Properties predicted by machine learning for materials that may not exist (not simulated directly).

Task: estimate the ML-r2SCAN+rVV10 result for the (10-11) surface plane of Hf2PbGeTe2 (#194).
Answer: WF 4.36 eV

Q: What does ML-DFT-r2SCAN give for Al3ZnIr4 (#229)?
A: The heat of formation is -0.90 eV atom⁻¹.